Machine-learning estimates, not calculations

Formula & Functional & Remark & Work of separation [J/m²] \\
\hline
tetragonal Pd$_{4}$Se(001) on a cubic Ar(111) substrate & ML-estimated r²SCAN+rVV10 & this method failed a lab check: work of separation & 0.22 \\
cubic CdTe(100) on a cubic Ge(100) substrate & ML-estimated r²SCAN+rVV10 & - & 0.92 \\
hexagonal Tm(0001) on an orthorhombic PbCl$_{2}$(100) substrate & ML-estimated r²SCAN+rVV10 & this method failed a lab check: work of separation & 2.19 \\
tetragonal MoO$_{2}$(100) on a rhombohedral GaF$_{3}$(0001) substrate & ML-estimated r²SCAN+rVV10 & this method failed a lab check: work of separation & 1.37 \\
tetragonal CuInSe₂(110)/cubic Tl₂PtCl₆(110) interface & ML-estimated r²SCAN+rVV10 & - & 0.31 \\
cubic Nb$_{3}$Sn(110) on an orthorhombic SiS$_{2}$(110) substrate & ML-estimated r²SCAN+rVV10 & this method failed a lab check: work of separation & 1.72 \\
body-centered tetragonal In(101) on a cubic Li$_{2}$S(111) substrate & ML-estimated r²SCAN+rVV10 & this method failed a lab check: work of separation & 0.39 \\
orthorhombic Cu$_{2}$SnTe$_{3}$(010) on a cubic MgRh$_{2}$O$_{4}$(110) substrate & ML-estimated r²SCAN+rVV10 & this method failed a lab check: work of separation & 1.64 \\
bcc W(111) on a cubic MgPd(111) substrate & ML-estimated r²SCAN+rVV10 & - & 4.76 \\
cubic CdS(111)A on an orthorhombic PbBr$_{2}$(001) substrate & ML-estimated r²SCAN+rVV10 & - & 0.44 \\
cuprite Cu$_{2}$O(111) on an orthorhombic GeSe(100) substrate & ML-estimated r²SCAN+rVV10 & - & 0.84 \\
cubic SrMg(110) on an orthorhombic CaH$_{2}$(001) substrate & ML-estimated r²SCAN+rVV10 & this method failed a lab check: work of separation & 1.03 \\
orthorhombic SrN$_{6}$(011) on a tetragonal LaCuOSe(102) substrate & ML-estimated r²SCAN+rVV10 & - & 0.49 \\
rutile IrO$_{2}$(101) on an orthorhombic BaGeO$_{3}$(001) substrate & ML-estimated r²SCAN+rVV10 & this method failed a lab check: work of separation & 1.32 \\
cubic MgAu(110) on a tetragonal ZrO$_{2}$(001) substrate & ML-estimated r²SCAN+rVV10 & this method failed a lab check: work of separation & 1.09 \\
tetragonal Hf$_{2}$Si(101) on a marcasite-type OsSb$_{2}$(010) substrate & ML-estimated r²SCAN+rVV10 & this method failed a lab check: work of separation & 2.49 \\
hexagonal MoC(10-11) on a hexagonal Zr$_{3}$Al$_{3}$C$_{5}$(0001) substrate & ML-estimated r²SCAN+rVV10 & - & 2.6 \\
cubic BaSnO$_{3}$(100) on a tetragonal AlInAs$_{2}$(001) [zincblende (100)] substrate & ML-estimated r²SCAN+rVV10 & - & 1.36 \\
cubic PbS(100) on a rhombohedral AgScO$_{2}$(0001) substrate & ML-estimated r²SCAN+rVV10 & - & 1.38 \\
L12 HfIr$_{3}$(100) on a spinel MgIn$_{2}$S$_{4}$(100) substrate & ML-estimated r²SCAN+rVV10 & this method failed a lab check: work of separation & 2.6 \\
hexagonal LaGa$_{2}$(10-12) on a kesterite Cu$_{2}$ZnGeTe$_{4}$(001) substrate & ML-estimated r²SCAN+rVV10 & this method failed a lab check: work of separation & 2.23 \\
double perovskite Ca$_{3}$WO$_{6}$(010) on a cubic GaP(110) substrate & ML-estimated r²SCAN+rVV10 & - & 1.36 \\
Pm-3m LuMg(110) on C2/c MgGeO3(110) & ML-estimated r²SCAN+rVV10 & this method failed a lab check: work of separation & 2.02 \\
cubic LuRh$_{2}$(111) on a cubic TiW(100) [bcc (100)] substrate & ML-estimated r²SCAN+rVV10 & - & 5 \\
cubic DyH$_{2}$(111) on a cubic K$_{2}$Pt(111) substrate & ML-estimated r²SCAN+rVV10 & this method failed a lab check: work of separation & 0.71 \\
Pnma MoGe2(001) on Fm-3m Co2FeSi(110) & ML-estimated r²SCAN+rVV10 & - & 3.69 \\
Pnma Ir2Si(010) on Fm-3m LuS(100) & ML-estimated r²SCAN+rVV10 & - & 3.09 \\
I4/mmm VNi3(001) on Pm-3m Fe4N(100) & ML-estimated r²SCAN+rVV10 & - & 5.06 \\
Fm-3m Na2Te(110) on P4/nmm NaMgAs(001) & ML-estimated r²SCAN+rVV10 & - & 0.32 \\
P-3m1 Sc2C(01-11) on I41/a SrMoO4(101) & ML-estimated r²SCAN+rVV10 & this method failed a lab check: work of separation & 1.48 \\
orthorhombic perovskite NaMgF$_{3}$(101) on an orthorhombic Rb$_{2}$Se$_{3}$(010) substrate & ML-estimated r²SCAN+rVV10 & - & 0.58 \\
tetragonal Cu$_{2}$CdSnS$_{4}$(001) on a hexagonal CuAlO$_{2}$(10-10) substrate & ML-estimated r²SCAN+rVV10 & - & 0.39 \\